Machine-learning estimates for possibly hypothetical materials

1. tetragonal C8F8(100) surface [I41/a]: an ML model of the study of adsorption in HSE06 (starting from r2SCAN+rVV10's structures) H adsorption energy (HSE06) 0.91 eV
2. MnRu2 [C2/m], (40-3) surface: ML-r2SCAN r²SCAN adsorption energy of F -0.97 eV
3. orthorhombic Ru2ClRh2Pd2Pb(001) surface [Pmmn]: ML-RPBE O adsorption energy (RPBE) 2.07 eV
4. MgNi6As3P [P-6m2], (20-21) surface: ML-r2SCAN r2SCAN-calculated adsorption energy E_ads for H2O -0.78 eV